Machine-learning estimates, not calculations

| Formula | Space group | System | Theory | Remark | Result |
|---|---|---|---|---|---|
| monoclinic HfO2 | - | iodine–copper complex (I_O–Cu_i) | ML-HSE06 | shallow levels aren't counted | (2+/0) defect level above the top of the valence band 4.47 eV |
| A-La2O3 | - | nitrogen–copper complex (N_O–Cu_i) | ML-predicted HSE06 | shallow levels aren't counted | (5+/4+) defect level above the top of the valence band 1.43 eV |
| wurtzite GaN | P63mc | As on N's site next to Cu on Ga's site | ML-estimated HSE06 | shallow levels aren't counted | (3+/2+) defect level above the top of the valence band 0.19 eV |
| cubic Sc₂O₃ | Ia3̄ | boron-on-scandium substitution next to a sodium-on-scandium substitution | ML-estimated HSE06 | shallow levels aren't counted | (-/2-) defect level above the top of the valence band 1.54 eV |
| theta-Al2O3 | - | silicon–beryllium complex (Si_Al–Be_i) | estimated HSE06 | shallow levels aren't counted | (+/-) defect level above the top of the valence band 6.01 eV |
| C | Fd-3m | Cd on C's site next to Ge on C's site | surrogate HSE06 | shallow levels aren't counted | (+/0) defect level above the top of the valence band 0.5 eV |
| wurtzite AlN | - | calcium–beryllium complex (Ca_Al–Be_i) | estimated HSE06 | shallow levels aren't counted | (2+/+) defect level above the top of the valence band 0.12 eV |
| 3C-SiC | F-43m | germanium–tin complex (Ge_Si–Sn_C) | surrogate HSE06 | shallow levels aren't counted | (2+/+) defect level above the top of the valence band 0.29 eV |
| rutile (TiO2) | - | magnesium–phosphorus complex (Mg_Ti–P_Ti) | ML-estimated HSE06 | shallow levels aren't counted | (-/3-) defect level above the top of the valence band 3.13 eV |
| diamond cubic Si | Fd-3m | Pd on Si's site next to Sb on Si's site | surrogate HSE06 | shallow levels aren't counted | (+/0) defect level above the top of the valence band 0.52 eV |
| bixbyite In2O3 | - | nickel–sulfur complex (Ni_In–S_O) | estimated HSE06 | shallow levels aren't counted | (3+/+) defect level above the top of the valence band 1.22 eV |
| N2 O1 Si2 | Cmc2_1 | tin–carbon complex (Sn_Si–C_i) | surrogate HSE06 | shallow levels aren't counted | (2-/4-) defect level above the top of the valence band 6.21 eV |
| Ga1 In1 O4 Zn1 | P2/m | boron–niobium complex (B_Ga–Nb_Zn), an ordered alloy | ML-predicted HSE06 | shallow levels aren't counted | (2+/+) defect level above the top of the valence band 2.64 eV |
| β-Ga2O3 | C2/m | Hf on Ga's site next to P on O's site | ML-HSE06 | shallow levels aren't counted | (6+/4+) defect level above the top of the valence band 1.15 eV |
| β-Si3N4 | - | magnesium–sodium complex (Mg_Si–Na_Si) | ML-HSE06 | shallow levels aren't counted | (-/2-) defect level above the top of the valence band 1.73 eV |
| alpha-quartz GeO2 | P3121 | Hf on Ge's site next to Ti on Ge's site | ML-estimated HSE06 | shallow levels aren't counted | (+/0) defect level above the top of the valence band 0.59 eV |
| rutile SnO2 | P4_2/mnm | magnesium–nitrogen complex (Mg_Sn–N_O) | estimated HSE06 | shallow levels aren't counted | (+/0) defect level above the top of the valence band 1.85 eV |
| wurtzite ZnO | - | iron–tin complex (Fe_Zn–Sn_Zn) | estimated HSE06 | shallow levels aren't counted | (2+/+) defect level above the top of the valence band 2.33 eV |
| sphalerite ZnSe | - | copper–fluorine complex (Cu_Zn–F_Se) | estimated HSE06 | shallow levels aren't counted | (+/0) defect level above the top of the valence band 0.2 eV |
| monoclinic ZrO2 | P21/c | interstitial Ni next to interstitial O | ML-predicted HSE06 | shallow levels aren't counted | (3+/2+) defect level above the top of the valence band 0.81 eV |
| low quartz (SiO2) | - | yttrium–vacancy complex (Y_Si–Vac_Si) | estimated HSE06 | shallow levels aren't counted | (-/2-) defect level above the top of the valence band 4.47 eV |
| ceria (CeO2) | - | barium–tin complex (Ba_Ce–Sn_Ce) | ML-HSE06 | shallow levels aren't counted | (0/-) defect level above the top of the valence band 1.14 eV |
| zircon (ZrSiO4) | - | lithium–tungsten complex (Li_Si–W_Si) | ML-HSE06 | shallow levels aren't counted | (2+/+) defect level above the top of the valence band 0.95 eV |
| zinc-blende GaP | - | scandium–vacancy complex (Sc_Ga–Vac_P) | estimated HSE06 | shallow levels aren't counted | (+/0) defect level above the top of the valence band 1.06 eV |
| hafnon (HfSiO4) | - | lanthanum–potassium complex (La_Hf–K_i) | surrogate HSE06 | shallow levels aren't counted | (2+/+) defect level above the top of the valence band 0.02 eV |
| Hf1 O4 Zr1 | Pc | boron–hydrogen complex (B_Zr–H_i), an ordered alloy | ML-predicted HSE06 | shallow levels aren't counted | (2+/+) defect level above the top of the valence band 0.74 eV |
| diamond-cubic Ge | Fd-3m | Au on Ge's site next to Li on Ge's site | surrogate HSE06 | shallow levels aren't counted | (0/-) defect level above the top of the valence band 0.13 eV |
| wurtzite BeO | P6_3mc | gallium–lithium complex (Ga_O–Li_Be) | surrogate HSE06 | shallow levels aren't counted | (4+/2+) defect level above the top of the valence band 1.21 eV |
| ZB InP | - | germanium–vacancy complex (Ge_In–Vac_In) | surrogate HSE06 | shallow levels aren't counted | (+/0) defect level above the top of the valence band 0.2 eV |
| Ca1 F2 | Fm-3m | indium–oxygen complex (In_Ca–O_F) | ML-estimated HSE06 | shallow levels aren't counted | (2+/+) defect level above the top of the valence band 1.54 eV |
| zinc-blende GaAs | F-43m | Nb on Ga's site next to a vacancy of Ga | ML-HSE06 | shallow levels aren't counted | (+/0) defect level above the top of the valence band 0.13 eV |
| CuAu-I ordered InGaAs2 | P-4m2 | lanthanum–vacancy complex (La_In–Vac_Ga), an ordered alloy | ML-estimated HSE06 | shallow levels aren't counted | (-/2-) defect level above the top of the valence band 0.42 eV |